Estimates from a network trained on simulations

[ML-r2SCAN+D3] melt-quenched amorphous Ga0.11Ge0.21Te0.07Se0.61 (remark: a learned potential made the glass): predicted gap without tail states = 1.54 eV
[ML-DFT (r2SCAN)] melt-quenched amorphous SiAlOxNy (Si:Al = 70:30, O:N = 78:22) (remark: a learned potential made the glass): predicted gap with tail states = 3.90 eV
[ML-r2SCAN+D3] melt-quenched amorphous Si0.17As0.05Se0.78 (remark: a learned potential made the glass): predicted gap without tail states = 1.89 eV
[ML-hybrid DFT (HSE06)] melt-quenched amorphous SiScMgAlOxNy (Si:Sc:Mg:Al = 68:14:10:8, O:N = 67:33) (remark: a learned potential made the glass): predicted gap with tail states = 4.29 eV
[ML-hybrid DFT (HSE06)] melt-quenched amorphous SiSrScOxNy (Si:Sr:Sc = 59:33:8, O:N = 73:27) (remark: a learned potential made the glass): predicted gap with tail states = 4.30 eV
[ML-hybrid DFT (HSE06)] melt-quenched amorphous Ge0.28S0.72 (remark: a learned potential made the glass): predicted gap without tail states = 3.15 eV
[ML-DFT (r2SCAN)] amorphous Si83Al10Ti7 oxide (remark: a learned potential made the glass): predicted gap with tail states = 3.59 eV
[ML-DFT (r2SCAN)] melt-quenched amorphous Si0.64Mg0.32Nb0.04O1.7 (remark: a learned potential made the glass): predicted gap with tail states = 3.69 eV
[ML-r2SCAN+D3] amorphous Sb31Te69 (remark: a learned potential made the glass): predicted gap without tail states = 0.87 eV
[ML-hybrid DFT (HSE06)] melt-quenched amorphous Y0.46Ta0.33Mg0.21O1.725 (remark: a learned potential made the glass): predicted gap with tail states = 4.99 eV
[ML-hybrid DFT (HSE06)] melt-quenched amorphous Si0.77Ti0.23O2 (remark: a learned potential made the glass): predicted gap with tail states = 5.03 eV
[ML-DFT (r2SCAN)] melt-quenched amorphous YScOxNy (Y:Sc = 63:37, O:N = 72:28) (remark: a learned potential made the glass): predicted gap with tail states = 2.78 eV